These calculated values have been blurred a little, so none is exact.

Applied to As on N's site next to O on N's site in wurtzite GaN (P63mc), approximate DFT-r2SCAN gives the binding energy (positive if they attract) (As_N(0) + O_N(+1) → As_N–O_N(+1)) as -0.13 eV.
Evaluating the binding energy (positive if they attract) (Fermi level at the valence band's top) for a pair made of a phosphorus dopant on a nitrogen site and an aluminum dopant on a gallium site in gallium nitride with approximate DFT-HSE06 gives about -0.12 eV.
We report the approximate DFT-HSE06 binding energy (positive if they attract) (Al_Hf(0) + La_Hf(+1) → Al_Hf–La_Hf(+1)) for Al on Hf's site next to La on Hf's site in HfO2 (Pca21) (remark: the host may rearrange around Al_Hf–La_Hf(+1); the host may rearrange around La_Hf(+1)) as 1.46 eV.
For reference, the approximate PBE0 binding energy (positive if they attract) (v_Ca(-1) + F_i(0) → v_Ca–F_i(-1)) for a pair made of a fluorine interstitial and a vacant calcium site in alpha-calcium fluoride is about 1.33 eV.
Approximate DFT-HSE06 | a pair made of a vacant zinc site and an indium dopant on a zinc site in zinc selenide | binding energy (positive if they attract) (In_Zn(+1) + v_Zn(-1) → In_Zn–v_Zn(0)) | 0.83 eV
The value we adopt for the approximate DFT-HSE06 binding energy (positive if they attract) (Fermi level at the valence band's top) of a pair made of a sodium dopant on a tin site and a fluorine dopant on an oxygen site in alpha-tin monoxide (P4/nmm) is 0.7 eV.
The approximate DFT-r2SCAN binding energy (positive if they attract) (Sb_Si(+1) + H_i(-1) → Sb_Si–H_i(0)) for a pair made of hydrogen at an interstitial site and antimony at a substitutional site in silicon is 1.04 eV.
This section concerns a pair made of a vacant oxygen site and a vacant oxygen site in rhombohedral perovskite lanthanum aluminate, whose binding energy (positive if they attract) (v_O(0) + v_O(+1) → v_O–v_O(+1)) in approximate PBE0 is about 0.85 eV.
If approximate PBE0 is used for P on Si's site next to interstitial O in α-quartz SiO2 (P3221), the resulting binding energy (positive if they attract) (P_Si(+1) + O_i(0) → P_Si–O_i(+1)) is about 0.2 eV.
Approximate DFT-r2SCAN predicts the binding energy (positive if they attract) (As_Si(+1) + F_i(-1) → As_Si–F_i(0)) for a pair made of fluorine at an interstitial site and an arsenic dopant on a silicon site in alpha-quartz silica (remark: F_i can rearrange into a lower defect) to be 1.8 eV.
If approximate DFT-HSE06 is used for a pair made of a gallium antisite on the arsenic site and a gallium antisite on the arsenic site in gallium arsenide, the resulting binding energy (positive if they attract) (Ga_As(-1) + Ga_As(-1) → Ga_As–Ga_As(-2)) is 0.9 eV.
With exchange and correlation described by approximate DFT-r2SCAN, the binding energy (positive if they attract) (Al_Si(0) + La_Hf(0) → Al_Si–La_Hf(0)) for a pair made of a lanthanum dopant on a hafnium site and an aluminum dopant on a silicon site in hafnium silicate (I4₁/amd) (remark: Al_Si–La_Hf can rearrange into a lower defect) is -0.18 eV.
Next is Li on Al's site next to O on N's site in wurtzite AlN (P63mc), where approximate DFT-r2SCAN puts the binding energy (positive if they attract) (Li_Al(0) + O_N(+1) → Li_Al–O_N(+1)) at about 1.29 eV.
Density functional theory with approximate DFT-HSE06 puts the binding energy (positive if they attract) (Ge_Al(+1) + Ti_Al(0) → Ge_Al–Ti_Al(+1)) for a pair made of a titanium dopant on an aluminum site and a germanium dopant on an aluminum site in aluminum nitride at 0.1 eV.
Property: binding energy (positive if they attract) (Mg_Al(-1) + Y_Al(0) → Mg_Al–Y_Al(-1)); system: a pair made of an yttrium dopant on an aluminum site and a magnesium dopant on an aluminum site in sapphire (alumina); approximate DFT-HSE06 value: about 0.0 eV.
Here the binding energy (positive if they attract) (Pt_Si(0) + Se_Si(+2) → Pt_Si–Se_Si(+2)) for a pair made of selenium at a substitutional site and platinum at a substitutional site in silicon is given by approximate DFT-HSE06 as about 1.34 eV.
